Estimates for ideal, clean interfaces

hexagonal AuSn (0001) on a cubic RbCaF3 (100) substrate | estimated r2SCAN+rVV10 (remark: this method failed a lab check: work of separation) | work per unit area to separate the interface into two free surfaces: 0.41 J/m2
Pm-3m LuPd(100) on P-31m CdAs2O6(10-10) | estimated r2SCAN+rVV10 (remark: this method failed a lab check: work of separation) | work per unit area to separate the interface into two free surfaces: 5.64 J/m2
Re (0001)/TaN (10−11) (ε-TaN type) stack | estimated r2SCAN+rVV10 (remark: this method has passed no lab check, and failed one on pairs that react) | reversible work per unit area to separate the interface into two free surfaces: 3.81 J/m2
P4/mmm TiAl(110) on P42/mnm RuO2(110) | estimated r2SCAN+rVV10 | work per unit area to separate the interface into two free surfaces: 5.09 J/m2